# Surrogate-model predictions for real and hypothetical materials (not simulated directly)

- Sc3Al(001) slab (Pmmn, orthorhombic): an ML model of the study of adsorption in HSE06+D4 (starting from r²SCAN's structures) adsorption energy E_ads of CO calculated using HSE06 with the D4 dispersion correction -3.71 eV
- Al0.71Si0.23Sr0.06O1.59 glass: ML-r²SCAN (remark: a learned potential made the glass) energy of formation (E_form) -3.10 eV/atom
- Fm-3m Ni(100) on P-3m1 SrMg2N2(10-11), fit 3: ML-r²SCAN+rVV10 with HSE06 band edges (remark: this method failed a lab check) n-type Schottky barrier height 1.63 eV
- interface of MgSe with InP, coherently strained to (110)-oriented Hg0.1875Cd0.8125S: ML-HSE06 + spin-orbit coupling (remark: this method failed a lab check) CBM of InP relative to MgSe -0.77 eV
- Mg3HfFe8 (R3m, rhombohedral): ML-r²SCAN Drude plasma frequency 3.62 eV
- InP/Cd0.875Mg0.125S on InP(001): ML-HSE06 + spin-orbit coupling (remark: this method failed a lab check) VBM of InP relative to Cd0.875Mg0.125S 0.97 eV
- interface of Si0.3125Ge0.6875 with Si0.25Ge0.75, coherently strained to (001)-oriented Ge: ML-HSE06 + spin-orbit coupling (remark: this method failed a lab check) VBM of Si0.3125Ge0.6875 relative to Si0.25Ge0.75 -0.03 eV
- Ag(100)–single-layer HfS2 interface: ML-r²SCAN+rVV10 with HSE06 band edges (remark: this method failed a lab check) n-type Schottky barrier height 0.25 eV
- Tl(0001) on Ta-ended Ta2B(001) (CuAl2 structure): ML-r²SCAN+rVV10 (remark: this method failed a lab check) work of interfacial separation per unit area 2.24 J/m2
- FePdO2 (R-3m, rhombohedral), iron–palladium anti-site defect pair, charge: 0: ML-r²SCAN+U defect formation energy E_form of a closely spaced antisite pair 2.31 eV
- interface of KNb0.5Sb0.5O3 with CaSnO3, coherently strained to (001)-oriented PrScO3: an ML model of a dielectric-dependent hybrid + spin-orbit coupling (remark: this method failed a lab check) CBM of CaSnO3 relative to KNb0.5Sb0.5O3 -0.03 eV
- Mg2TiGeO6 (R3), Ge migration by the vacancy mechanism, charge: 3, path: the easiest: ML-r²SCAN+U on a learned potential's paths diffusion barrier 2.37 eV
- MgTiSe2 (P2/c, monoclinic): ML-r²SCAN Drude plasma frequency 0.78 eV
- Ca15CdMn16O48 (I-42m, tetragonal): ML-HSE heat of formation -2.28 eV/atom
- PtIn2 on an InAlAs2(001) substrate: ML-r²SCAN interface energy E_int 0.94 J/m2
- Sr2CoCuN (P4/mmm, tetragonal): ML-r²SCAN incompressibility 65 GPa